Surrogate-model predictions

Formula & Theory & Remark & Interface separation energy [J/m2] \\
\hline
α-Ga(111)/tetragonal Sn(100) interface & surrogate r2SCAN+rVV10 & - & 1.23 \\
trigonal Ni$_2$In$_3$(0001)/hexagonal MgB$_2$(10$\bar{1}$0) interface & surrogate r2SCAN+rVV10 & - & 2.19 \\
cubic LaCd(110)/β-Mo$_2$N(100) interface & surrogate r2SCAN+rVV10 & - & 2.4 \\
fcc Ni(110)/monoclinic BiO$_2$(100) interface & surrogate r2SCAN+rVV10 & this method failed a lab check: work of separation & 1.71 \\
cubic TaC(100)/C15 PrMg$_2$(100) interface & surrogate r2SCAN+rVV10 & - & 2.2 \\
P4/mbm Mo3B2(201) on Pa-3 PtAs2(110) & surrogate r2SCAN+rVV10 & this method failed a lab check: work of separation & 3.09 \\
fcc Pb(100)/trigonal SiTe$_2$(01$\bar{1}$1) interface & surrogate r2SCAN+rVV10 & - & 0.45 \\
pyrite-type PdAs$_2$(100)/α-Ti$_3$SiC$_2$(10$\bar{1}$2) interface & surrogate r2SCAN+rVV10 & - & 2 \\
cubic YB$_6$(110)/hexagonal Pt$_2$Si$_3$(10$\bar{1}$0) interface & surrogate r2SCAN+rVV10 & - & 2.24 \\
orthorhombic Ag$_2$SO$_4$(111)/zircon-type HfSiO$_4$(110) interface & surrogate r2SCAN+rVV10 & - & 0.88 \\
P-62m TaN(10-11) on P21/c Pd7Se2(001) & surrogate r2SCAN+rVV10 & - & 2.78 \\
AlB2-type YbSi$_2$(11$\bar{2}$0)/cubic FeNi$_3$(110) interface & surrogate r2SCAN+rVV10 & - & 3.99 \\
trigonal Co$_2$AlSi$_2$(11$\bar{2}$0)/MoSi2-type TaNi$_2$(001) interface & surrogate r2SCAN+rVV10 & - & 3.96 \\
Fm-3m Xe(110) on I41/amd ZrSiO4(100) & surrogate r2SCAN+rVV10 & - & 0.2 \\
cubic CoSi$_2$(111)/cubic AuZn(100) interface & surrogate r2SCAN+rVV10 & - & 2.54 \\
tetragonal TiAlN$_2$(001) [rock salt (100)]/orthorhombic NiSi(111) interface & surrogate r2SCAN+rVV10 & - & 3.03 \\